These calculated values have been blurred a little, so none is exact

compound; space group; case; theory; remark; result
c-diindium trioxide; -; fluorine-molybdenum pair (F_O–Mo_In); approximate HSE; -; (4+/3+) charge transition level below the CBM 0.92 eV
monoclinic hafnium(IV) oxide; P21/c, monoclinic; barium-lanthanum pair (Ba_Hf–La_Hf); approximate HSE; the host may rearrange around Ba_Hf–La_Hf(-1); (1−/3−) charge transition level below the CBM 3.95 eV